# Learned estimates of DFT results for known or invented materials

compound	space group	functional	remark	estimated gap slope with log volume [eV]
C9Cl6CoBr6O2	C2/m	ML-r2SCAN+rVV10	-	0.34
triclinic Y5AlB2Sb2O16	#2	ML-DFT (r2SCAN)	-	-0.92
trigonal C9H16O	#144	ML-r2SCAN+rVV10	-	-2.39
monoclinic NaRh(SO4)2	#12	ML-r2SCAN+rVV10	-	-1.07
tetragonal sodium orthotantalate	#139	ML-DFT (r2SCAN)	-	-1.15
triclinic C15H16AgBr3O3S	#2	ML-r2SCAN+rVV10	-	0.64
tetragonal Sr2CuGe2O7	#113	ML-DFT (r2SCAN)	-	0.35
monoclinic Gd2V2O7	#5	ML-r2SCAN+U	-	0.63
Ba6Yb6Ti9Nb2O39	P21/m	ML-DFT (r2SCAN)	-	-1.25
half-Heusler TbPtSb	-	ML-DFT (r2SCAN)	4f levels left out	-7.53
tetragonal Cs2VF6	#136	ML-r2SCAN+U	-	0.11
monoclinic BaRa3Bi4B4S16	#12	ML-r2SCAN+rVV10	-	2.08